| Formula | Space group | Functional | Estimated lowest direct bandgap including spin-orbit interaction [eV] |
|---|---|---|---|
| trigonal rubidium calcium scandium bromide (RbCaScBr6) | P-31c, no. 163 | ML-hybrid DFT (HSE06) | 4.8 |